These calculated values have been blurred a little, so none is exact

Compound & Space group & Case & Theory & Remark & Result \\
\hline
monoclinic HfO2 & P21/c & Mg at a site normally held by Hf and a single Al atom replacing Hf side by side & approximate HSE06 & the host may rearrange around Al_Hf–Mg_Hf(0); the host may rearrange around Al_Hf–Mg_Hf(-1) & transition level for 0/-1 relative to the VBM 0.42 eV \\
silicon & - & Pt in place of one Si atom paired with Sn in place of one Si atom & approximate HSE06 & - & charge transition level (0/-1) below the conduction band minimum 0.54 eV \\